A fitted model's guesses for materials that may not exist:

## intermetallic MgIn₅Sn₂ (space group Pbam)
ML-r²SCAN results
Drude plasma frequency: 7.26 eV

## tantalum lead phosphide Ta₆Pb₂P (space group P-62m)
ML-r²SCAN results
Drude plasma frequency: 2.84 eV

## intermetallic Y₂RuSn₂ (space group C2/m)
ML-r²SCAN results
Drude plasma frequency: 2.20 eV

## gadolinium vanadium boride GdV₄B₄ (space group R3m)
ML-r2SCAN+rVV10, from the Fermi surface results
directionally averaged Drude plasma energy: 2.95 eV

## Ta3Ti4VIn3Pt (space group P-4m2)
ML-r²SCAN results
Drude plasma frequency: 2.04 eV

## Ce2Pt2In (space group P4/mbm)
ML-r²SCAN results
Drude plasma frequency: 2.59 eV

## intermetallic Sc₂IrNi₃Sn₄ (space group P-4m2)
ML-r²SCAN results
Drude plasma frequency: 3.91 eV

## Nb4InSi10Ni8S4 (space group P4/nmm)
ML-r2SCAN, from the Fermi surface results
directionally averaged Drude plasma energy: 2.44 eV

## Co₉Cu₁₂Ni₃Pd₄Rh₄ (space group C2/c)
ML-r²SCAN results
Drude plasma frequency: 4.28 eV

## lanthanum scandium zinc germanide La₂Sc₆Zn₆Ge₅ (space group C2/m)
ML-r²SCAN results
Drude plasma frequency: 2.06 eV

## WPd9Zn2 (space group Ia-3d)
ML-r²SCAN results
Drude plasma frequency: 3.08 eV

## hafnium tantalum phosphide Hf₅TaP₆ (space group P2/c)
ML-r²SCAN results
Drude plasma frequency: 4.50 eV

## intermetallic La₂MnNi₉ (space group P4/mmm)
ML-r²SCAN results
Drude plasma frequency: 3.09 eV

## Ba₂AgP₆Pt₄Au₃ (space group Pmm2)
ML-r²SCAN results
Drude plasma frequency: 3.36 eV

## BaPdAl4 (space group Pmma)
ML-r²SCAN results
Drude plasma frequency: 3.33 eV

## intermetallic LaNi₂ZnIr₄ (space group Immm)
ML-r²SCAN results
Drude plasma frequency: 3.33 eV

## magnesium titanium sulfide MgTi₈S₁₆ (space group P-3m1)
ML-r2SCAN+rVV10 results
Drude plasma frequency: 2.13 eV

## YSiGa₂ (space group Cmcm)
ML-r²SCAN results
Drude plasma frequency: 5.03 eV

## intermetallic Hf₃TaNi₂ (space group Fmm2)
ML-r²SCAN results
Drude plasma frequency: 2.85 eV

## Hf₈FeSb₂S (space group Cmmm)
ML-r²SCAN results
Drude plasma frequency: 2.66 eV

## intermetallic La₆CoBi₂Ru (space group P6₃/mmc)
ML-r²SCAN results
Drude plasma frequency: 2.34 eV

## Sc6Zn5In (space group Immm)
ML-r²SCAN results
Drude plasma frequency: 3.62 eV

## intermetallic LuGa₂ (space group Imma)
ML-r²SCAN results
Drude plasma frequency: 4.62 eV

## La3Rh4Si4 (space group Immm)
ML-r²SCAN results
Drude plasma frequency: 3.05 eV